FeInO3 (space group P63/mmc, #194) by ML-r²SCAN, quasi-harmonic to first order → r²SCAN orientation-averaged coefficient of linear thermal expansion at 300 K 5.9 ×10⁻⁶ K⁻¹
MgTi3N4 (space group Pm-3m) by ML-r²SCAN, quasi-harmonic to first order → r²SCAN orientation-averaged coefficient of linear thermal expansion at 300 K 8.0 ×10⁻⁶ K⁻¹
ZrScN2 (space group P4/mmm, #123) by ML-DFT-r2SCAN → average linear thermal expansivity at T = 300 K 6.7 ×10⁻⁶ K⁻¹
TiCuSb (space group P-4, #81) by ML-r²SCAN, quasi-harmonic to first order → r²SCAN orientation-averaged coefficient of linear thermal expansion at 300 K 12.1 ×10⁻⁶ K⁻¹
Pd2B (space group Pnnm) by ML-DFT-r2SCAN → average linear thermal expansivity at T = 300 K 9.4 ×10⁻⁶ K⁻¹
AgGaTe2 (space group I-42d) by ML-DFT-r2SCAN → average linear thermal expansivity at T = 300 K 8.3 ×10⁻⁶ K⁻¹
La2Hf2O7 (space group Fd-3m) by ML-DFT-r2SCAN → average linear thermal expansivity at T = 300 K 8.9 ×10⁻⁶ K⁻¹
Y2NiSb4 (space group P-4m2, #115) by ML-r²SCAN+rVV10, quasi-harmonic to first order → r²SCAN orientation-averaged coefficient of linear thermal expansion at 300 K 11.8 ×10⁻⁶ K⁻¹